Rough figures, taken from calculations and perturbed at random

Task: estimate the approximate r2SCAN result for In on Hf moving with a neighbouring V_Hf, q = -5 in HfO2 (polar orthorhombic) (remark: The guest and the vacancy have formal charges of one sign, so they may repel, and be kept together only by the definition; The r2SCAN search in 96 sites also met a path whose top is at only about 2.2 eV).
Answer: migration barrier (within the (0 1 0) plane) 2.94 eV